Surrogate-model predictions

According to ML-r2SCAN+rVV10, a tetragonal TiAl$_{3}$(112)/SiC(110) (F$\bar{4}$3m) stack (remark: this method failed a lab check: work of separation) has a work of separation of 3 J/m².

At the ML-r2SCAN+rVV10 level, a monoclinic TaAs$_{2}$(20$\bar{1}$)/hexagonal Pt$_{2}$Si$_{3}$(0001) stack shows a work of separation of 1.9 J/m².

At the ML-r2SCAN+rVV10 level, a cubic LaRh$_{2}$(110)/tetragonal TiH$_{2}$(101) stack shows a work of separation of 2.8 J/m².

According to ML-r2SCAN+rVV10, a tetragonal Hf$_{3}$Si$_{2}$(100)/tetragonal PtS(001) stack (remark: this method failed a lab check: work of separation) has a work of separation of 2.8 J/m².

At the ML-r2SCAN+rVV10 level, I-42d CuInSe2(110) on Pm-3m SrTiO3(110) shows a work of separation of 1 J/m².

According to ML-r2SCAN+rVV10, a tetragonal MnGa(001)/cubic SrHg(111) stack has a work of separation of 2 J/m².

According to ML-r2SCAN+rVV10, a cubic Rb$_{2}$S(110)/orthorhombic GdAlO$_{3}$(001) stack has a work of separation of 0.8 J/m².

At the ML-r2SCAN+rVV10 level, a cubic Mo$_{3}$Ge(110)/β-W(110) stack shows a work of separation of 6.8 J/m².

According to ML-r2SCAN+rVV10, N-terminated Ti$_{3}$AlN(111) with an Au(001) overlayer (remark: this method has passed no lab check, and failed one on pairs that react) has a work of separation of 2.5 J/m².

At the ML-r2SCAN+rVV10 level, P42/mnm MoO2(100) on Pnna SnWO4(010) (remark: this method failed a lab check: work of separation) shows a work of separation of 0.5 J/m².

According to ML-r2SCAN+rVV10, a tetragonal Hf$_{5}$Te$_{4}$(110)/tetragonal MnGa(001) stack has a work of separation of 1.9 J/m².

According to ML-r2SCAN+rVV10, an orthorhombic CrB(111)/fcc Ac(110) stack has a work of separation of 2.6 J/m².

At the ML-r2SCAN+rVV10 level, a rhombohedral Ba$_{3}$Nb$_{2}$O$_{8}$(0001)/hexagonal AlN(10$\bar{1}$0) stack shows a work of separation of 1.7 J/m².

According to ML-r2SCAN+rVV10, a bcc Cs(110)/orthorhombic FeAl$_{3}$Si$_{2}$(110) stack has a work of separation of 0.9 J/m².

According to ML-r2SCAN+rVV10, a cubic Ir(111)/orthorhombic RbO(011) stack (remark: this method failed a lab check: work of separation) has a work of separation of 0.8 J/m².

At the ML-r2SCAN+rVV10 level, a bcc Nb(110)/body-centered tetragonal In(101) stack shows a work of separation of 2.7 J/m².